Estimates for ideal, clean interfaces

F-43m InP(110) on Ima2 Ca2Ga2O5(010); surrogate r2SCAN+rVV10; interface separation energy: 0.9 J/m^2
Pm-3m LaMg(100) on P42/ncm AuI(001); surrogate r2SCAN+rVV10 (remark: this method failed a lab check: work of separation); interface separation energy: 2.3 J/m^2
Os(0001)/TiAl3(112) junction; surrogate r2SCAN+rVV10; interface separation energy: 4.4 J/m^2
Ag(110)/TaRuSb(110) junction; surrogate r2SCAN+rVV10 (remark: this method failed a lab check: work of separation); interface separation energy: 2.1 J/m^2
P42/ncm AuBr(001) on Cmcm Sr3Sn2O7(100); surrogate r2SCAN+rVV10; interface separation energy: 0.3 J/m^2
Fm-3m HfN(100) on I4/m Ga2Te5(101); surrogate r2SCAN+rVV10 (remark: this method failed a lab check: work of separation); interface separation energy: 1.4 J/m^2
Sc3InN(110)/FeAl6(001) junction; surrogate r2SCAN+rVV10; interface separation energy: 2.4 J/m^2
P63/mmc AuSn(0001) on F-43m BeSe(100); surrogate r2SCAN+rVV10 (remark: this method failed a lab check: work of separation); interface separation energy: 1.1 J/m^2
Ba2Nb5O9(001)/MoC(10-10) junction; surrogate r2SCAN+rVV10; interface separation energy: 3.1 J/m^2
Na(110)/YRh2(100) junction; surrogate r2SCAN+rVV10; interface separation energy: 1.4 J/m^2
Pmc21 ScAlN2(010) [wurtzite (10-10)] on Immm RbO(001); surrogate r2SCAN+rVV10; interface separation energy: 0.3 J/m^2
MgF2(110)/cubic ZnS(110) junction; surrogate r2SCAN+rVV10; interface separation energy: 0.3 J/m^2
TaB(001)/BaAgP(10-12) junction; surrogate r2SCAN+rVV10 (remark: this method failed a lab check: work of separation); interface separation energy: 2.2 J/m^2
Pm-3n Mo3Ge(100) on P-3m1 Ba5Ta4O15(0001); surrogate r2SCAN+rVV10 (remark: this method failed a lab check: work of separation); interface separation energy: 1.1 J/m^2
F-43m InAs(110) on Pm-3m BaZrO3(100); surrogate r2SCAN+rVV10; interface separation energy: 0.7 J/m^2
Nb5Te4(110)/NdGa2(0001) junction; surrogate r2SCAN+rVV10; interface separation energy: 1.6 J/m^2